Surrogate-model predictions

Compound & Case & Theory & Remark & Location of ε(0/-1) above the valence band edge [eV] \\
\hline
monoclinic HfO2 & Si substituting for Hf immediately neighbouring an interstitial Cr atom & surrogate HSE06 & shallow levels aren't counted & 4.55 \\